Estimated by a model fitted to DFT

With ML-estimated r²SCAN+rVV10, we obtain for the tetragonal CrO2(101)/C15 YNi2(111) interface a work of separation of 4.27 J/m². Calculations on the L10 NbIr(100)/orthorhombic LaGaO3(001) interface with ML-estimated r²SCAN+rVV10 (remark: this method failed a lab check: work of separation) yield a work of separation of 3.08 J/m². Calculations on P63/mmc Sr(10-11) on Fddd TiSi2(010) with ML-estimated r²SCAN+rVV10 yield a work of separation of 1.88 J/m². With ML-estimated r²SCAN+rVV10, we obtain for the rhombohedral SmSI(0001)/cubic AlP(111)A interface a work of separation of 0.33 J/m². With ML-estimated r²SCAN+rVV10, we obtain for the 1T'-MoTe2(001)/fluorite-type HgF2(111) interface (remark: this method failed a lab check: work of separation) a work of separation of 0.44 J/m². With ML-estimated r²SCAN+rVV10, we obtain for the fcc Cu(111)/monoclinic ZrS3(001) interface (remark: this method failed a lab check: work of separation) a work of separation of 1.18 J/m². With ML-estimated r²SCAN+rVV10, we obtain for the AlB2-type YbSi2(10-11)/hexagonal Pr(0001) interface a work of separation of 2.06 J/m². With ML-estimated r²SCAN+rVV10, we obtain for the orthorhombic antiperovskite Ba3GeO(010)/cubic NaCl(100) interface a work of separation of 0.37 J/m².